tetragonal ZnPdTi4 [P4/mmm, tetragonal] / ML-r²SCAN+rVV10 / volumetric mass density: 6.3 g/cm^3
rhombohedral BiFeBa3 [R3m, rhombohedral] / ML-r²SCAN+rVV10 / wavelength of the reflectance dip: 559 nm
La8RuZn2 [C222] / ML-r²SCAN / elastic modulus c33: 52 GPa
CaAu4Si2 [Cmmm] / ML-r²SCAN / absorption cross section per particle volume (C_abs/V) for a small sphere immersed in water, 700 to 1350 nm: 6.6 μm²/μm³
monoclinic AlCoRbS3 [P21/m, monoclinic] / ML-r²SCAN / density-of-states mass md* for holes: 6 m0
56.8SiO2-33.9CaO-9.3B2O3 glass (mol%) / ML-r²SCAN+rVV10 (remark: a learned potential made the glass) / average cation coordination number: 4.5
monoclinic BeAg2GeSeS3 [Cm, monoclinic] / ML-r²SCAN / volumetric mass density: 4.7 g/cm^3
Rb6ZnGa4Si2Te14 [P21/m] / ML-r²SCAN / r2SCAN band gap without spin-orbit coupling: 1.5 eV